# A fitted model's guesses for possibly hypothetical materials

ML-r2SCAN gives CaInSi2 in #63 a bulk modulus B of 57 GPa.

ML-r2SCAN+rVV10 predicts that ZnIn2SnAs4 in #121 has a bulk modulus B of 62 GPa.